| Compound | Symmetry | System | Method | Migration barrier [eV] |
|---|---|---|---|---|
| Sc3FeAlS7 | P63 | S migration by the vacancy mechanism, charge: -2, path: the easiest | ML-r²SCAN on a learned potential's paths | 1.08 |
| TiTaW6Hg | P4/nmm | Ta diffusion via vacancies, path: the easiest | ML-r²SCAN on a learned potential's paths | 2.78 |
| Li2CO3 (dilithium carbonate) | P63/mcm | Li diffusion via vacancies, ion charge: 1, path: the easiest | ML-HSE06 on a learned potential's paths | 0.34 |
| Cu2MgSiSe4 | Pmn21 | Cu migration by the vacancy mechanism, charge: 1, path: the easiest | ML-HSE06 on a learned potential's paths | 0.82 |
| zinc blende mercury oxide | - | Hg diffusing interstitially, ion charge: 2, path: the easiest | ML-HSE06 on a learned potential's paths | 0.23 |
| LaInO3 (lanthanum indium oxide) | Immm | O diffusion via vacancies, ion charge: -2, path: the easiest | ML-HSE06 on a learned potential's paths | 0.51 |
| Ba4Na3Li3Sb5 | P21/c | Li diffusion via vacancies, ion charge: 2, path: the easiest | ML-HSE06 on a learned potential's paths | 0.90 |
| CaPr2B10O19 | C2 | Ca diffusing interstitially, ion charge: 2, path: the easiest | ML-r²SCAN on a learned potential's paths | 2.04 |
| Al15BC8S8 | C2 | C migration by the interstitial mechanism, charge: 1, path: the easiest | ML-HSE06 on a learned potential's paths | 1.42 |
| AgC2O2 | P21/c | C migration by the interstitial mechanism, charge: 1, path: the easiest | ML-HSE06 on a learned potential's paths | 0.72 |
| BaScNi4P4 | P4/mmm | Ni diffusing interstitially, path: the easiest | ML-r²SCAN on a learned potential's paths | 0.64 |
| LaPdAs | P63/mmc | As diffusing interstitially, path: the easiest | ML-r²SCAN on a learned potential's paths | 0.54 |